## rhombohedral CoO₃Tl (R3̄)
ML-r2SCAN+U results
energy separation between the two highest valence bands: 0.010 eV

## triclinic AlCuF₁₂Fr₄RbTl (P1)
ML-r2SCAN shifted to the HSE06 gap results
estimated blueshift of the absorption onset from the bandgap: 0.226 eV

## orthorhombic SeSn₂ (Fddd)
ML-DFT (r2SCAN) results
ħω of the lowest plasmon: 14.7 eV

## tetragonal Ir₉Pt₃Sr₇W₁₅ (P4/mmm)
ML-DFT (r2SCAN) results
compressional wave velocity: 3.93 km/s

## Cs4SeTe (P4/mmm)
ML-r2SCAN+rVV10 shifted to the HSE06 gap results
theoretical maximum power conversion efficiency of a 0.5 μm thick solar cell from direct absorption: 3.5 %

## monoclinic Ni₂O₆TiZr (C2/c)
ML-hybrid DFT (HSE06) results
α_e: 14.5 Å³ per formula unit

## MgAl2V3O8 (R-3m)
ML-DFT (r2SCAN) results
44 component of the elastic stiffness tensor in Voigt notation: 88.0 GPa

## orthorhombic N₄Nb₆Pt (Cmcm)
ML-DFT (r2SCAN) results
ħω of the lowest plasmon: 16.9 eV

## tetragonal F₇K₃Ni₂ (I4/mmm)
ML-r2SCAN+U and HSE06 results
IR intensity of the most intense mode: 716 km/mol

## monoclinic GaLi₂S₂Te₂Tl (C2/m)
ML-r2SCAN + spin-orbit coupling results
hole-band spin splitting: 4.78 meV

## cubic Ba₆Pb₆PdSb₁₇ (Pn3̄)
ML-r2SCAN+rVV10 results
absorptive part of the interband relative permittivity at 0.75 eV: 30.9

## tetragonal GeLa₅Te₄ (I4/m)
ML-r2SCAN+rVV10 results
elastic anisotropy index Aᵁ: 2.44